Formula	Symmetry	Method	Longitudinal d<sub>max</sub> [pC/N]
monoclinic Fe<sub>2</sub>Bi<sub>4</sub>O<sub>9</sub>	C2, monoclinic	ML-r2SCAN	20.2